1. Cr2TiO8 [Pnnm]: ML-DFT-r2SCAN highest longitudinal phonon frequency at gamma 1103 cm-1
2. TiPdRu2O8 [Immm]: ML-DFT-r2SCAN highest longitudinal phonon frequency at gamma 745 cm-1
3. Bi2(SeO3)2(SeO4) [C2/c]: ML-DFT-r2SCAN highest longitudinal phonon frequency at gamma 903 cm-1
4. Hf(CO3)2 [P2_1/c]: ML-r2SCAN+rVV10 highest longitudinal phonon frequency at gamma 1722 cm-1